Machine-learning estimates, not calculations

| compound | functional | ideal work of separation (W$_{sep}$) [J/m^2] |
|---|---|---|
| Pnma Co2Si(001) on P4/mmm TaRu(110) | ML-predicted r²SCAN+rVV10 | 4.57 |